Within ML-r²SCAN+rVV10 with HSE06 band edges, an aluminum-for-magnesium substitution (Al_Mg) in ordered Mg0.5Cd0.5Se [P3m1] (remark: further charges may be stable) is found to have a (+1/0) donor level above the valence band of 2.3 eV.